Estimated by a model fitted to DFT

We ran ML-hybrid DFT (HSE06) on a Ge substitutional on C complexed with a Mg substitutional on Si in 4H-SiC (space group #186) and found that its binding energy E_b (n-type limit, E_F = E_c, > 0 is attractive) is -0.27 eV.
When an Al substitutional on Ga complexed with vanadium in an interstitial position in cubic GaAs is calculated with ML-predicted hybrid DFT (HSE06), the binding energy E_b (Al_Ga^{0} + vanadium_i^{2+} ⇌ (Al_Ga-vanadium_i)^{2+}, > 0 is attractive) is 0.06 eV.
We ran estimated hybrid DFT (HSE06) on a Sn substitutional on Cu complexed with H in an interstitial position in cuprite (Cu2O) (remark: shallow levels aren't counted) and found that its (+/0) defect level below the bottom of the conduction band is 1.34 eV.
We ran surrogate hybrid DFT (HSE06) on Cu in an interstitial position complexed with N in an interstitial position in cubic CdTe and found that its binding energy E_b (n-type limit, E_F = E_c, > 0 is attractive) is 0.74 eV.
We ran estimated hybrid DFT (HSE06) on Br on O's site next to a vacancy of O in rhombohedral LaAlO3 (space group R-3c) (remark: shallow levels aren't counted) and found that its (5+/3+) defect level above the top of the valence band is 0.17 eV.
When N on Ga's site next to interstitial N in wurtzite GaN (space group P63mc) is calculated with ML-hybrid DFT (HSE06) (remark: shallow levels aren't counted), the (+/0) defect level above the top of the valence band is 2 eV.
We ran ML-predicted DFT (r2SCAN) on migration of the N interstitial in YOF (space group #166) (rhombohedral, singly negative) and found that its migration barrier is 1.4 eV.
We ran ML-estimated hybrid DFT (HSE06) on a C substitutional on La complexed with a Ti substitutional on La in hexagonal La2O3 (space group #164) and found that its binding energy E_b (C_La^{+} + Ti_La^{0} ⇌ (C_La-Ti_La)^{+}, > 0 is attractive) is 0.65 eV.
We ran surrogate hybrid DFT (HSE06) on an In substitutional on Hf complexed with a P substitutional on O in baddeleyite-type HfO2 (remark: shallow levels aren't counted) and found that its (6+/4+) defect level above the top of the valence band is 1.26 eV.
We ran ML-estimated hybrid DFT (HSE06) on migration of the Al interstitial in LiTaO3 (space group #161) (rhombohedral, singly positive) and found that its migration barrier is 1.52 eV.
We ran ML-hybrid DFT (HSE06) on a C substitutional on O complexed with a Ca substitutional on Hf in ordered Hf0.5Zr0.5O2 (space group #7) (alloy in an ordered configuration) (remark: shallow levels aren't counted) and found that its (4+/2+) defect level below the bottom of the conduction band is 2.7 eV.
We ran ML-hybrid DFT (HSE06) on a Cu substitutional on Zn complexed with a Ti substitutional on Zn in sphalerite ZnTe and found that its binding energy E_b (neutral pair from neutral constituents, > 0 is attractive) is 0.86 eV.